Estimated by a model fitted to DFT

Task: estimate the estimated HSE result for P on Hf's site next to Sn on Hf's site in monoclinic HfO2 (P21/c) (remark: shallow levels aren't counted).
Answer: trap depth E_c − E_t (−3/−5) 0.27 eV

Task: estimate the ML-estimated HSE result for the Mn–Si complex (Mnᵢ–Si_Ge) in diamond-cubic germanium (remark: shallow levels aren't counted).
Answer: trap depth E_c − E_t (+1/0) 0.15 eV

Task: estimate the ML-predicted HSE result for Al on Sn's site next to C on O's site in rutile SnO2 (P42/mnm) (remark: shallow levels aren't counted).
Answer: trap depth E_c − E_t (+3/+1) 0.81 eV

Task: estimate the surrogate HSE result for Cu on In's site next to Se on P's site in zinc-blende InP (F-43m) (remark: shallow levels aren't counted).
Answer: trap depth E_c − E_t (0/−1) 1.17 eV

Q: What does estimated HSE give for the Cu–Be complex (Cu_Zr–Be_Zr) in monoclinic zirconia (remark: shallow levels aren't counted)?
A: The trap depth E_c − E_t (−1/−2) is 3.4 eV.

Task: estimate the estimated HSE result for a vacancy of Te next to a vacancy of Zn in ZnTe (F-43m) (remark: shallow levels aren't counted).
Answer: trap depth E_c − E_t (0/−2) 0.63 eV